Estimates from a network trained on simulations (not simulated directly):

| Formula | Space group | Theory | Reflectivity for light of wavelength 550 nm [%] |
|---|---|---|---|
| ZrRuIr | Ama2 | ML-r²SCAN | 60.3 |